Machine-learning estimates, not calculations

ML-estimated r²SCAN+rVV10 predicts that the Ce(111)/Ta-terminated Ta2B(001) interface (remark: this method has passed no lab check, and failed one on pairs that react) has an interface separation energy of 3.13 J/m².

ML-estimated r²SCAN+rVV10 gives hexagonal Mg(10-10) on tetragonal Zr2Ni(211) a work of separation per unit area of 2.22 J/m².